ML estimates for known or invented materials (not calculations):

triclinic MgFeHg(SbO₄)₂F₂ [P1̄] was studied in ML-r²SCAN+U shifted to the HSE06 gap, where its birefringence at 589 nm equals 0.53.
Within ML-r²SCAN+U and HSE06, triclinic BaLaSbNiO₆ [P1] is found to have a piezoelectric voltage constant g33 maximized over crystal orientation of 22 mV m/N.
Rh6IrPt5 [Pmm2] was studied in ML-DFT-r2SCAN, where its Debye temperature equals 363 K.
rhombohedral RbNbBr₃At₃ [R3m] was studied in ML-r²SCAN+rVV10 shifted to the HSE06 gap, where its ordinary-ray index of refraction at a wavelength of 589 nm equals 2.85.
trigonal Pt₂SnO₆ [P3̄1m] was studied in ML-DFT-r2SCAN, where its predicted derivative of the band gap with respect to ln V equals -5.81 eV.
Within ML-DFT-r2SCAN, rhombohedral Cs₂LiAl₃F₁₂ [R3̄m] is found to have an ionic contribution to the dielectric constant of 5.5.
Within ML-DFT-r2SCAN, orthorhombic SrMgCd₃Pb₂ [Cmme] is found to have a D_calc of 7.42 g/cm³.
Within ML-DFT-r2SCAN, cubic K₄Mg₃Cl₃F₇ [Pm3̄m] (calculated at 300 K) is found to have a heat-capacity-weighted anharmonic linewidth-to-frequency ratio in percent of 4.43.